Surrogate-model predictions

Ba2Nb5O9(001)/titanium carbide (100) interface by ML-predicted r2SCAN+rVV10 -> work of separation 2.8 J/m²
aluminum(111)/gallium fluoride (0001) interface by ML-predicted r2SCAN+rVV10 (remark: this method failed a lab check: work of separation) -> work of separation 2 J/m²
niobium diarsenide (001)/dititanium oxide (0001) interface by ML-predicted r2SCAN+rVV10 -> work of separation 4 J/m²
Zr3AlN(001)/trimolybdenum silicide (111) interface by ML-predicted r2SCAN+rVV10 -> work of separation 4 J/m²
Fm-3m YSb(100) on R-3m CuRhO2(01-12) by ML-predicted r2SCAN+rVV10 (remark: this method failed a lab check: work of separation) -> work of separation 1.8 J/m²
Pm-3m ZrRu(100) on Im-3m Ta(110) by ML-predicted r2SCAN+rVV10 -> work of separation 5.4 J/m²
cubic zinc sulfide (110)/GST124(0001) interface by ML-predicted r2SCAN+rVV10 -> work of separation 0.3 J/m²
ZrNi3(10-10)/Pd2Ge(10-10) interface by ML-predicted r2SCAN+rVV10 -> work of separation 3.5 J/m²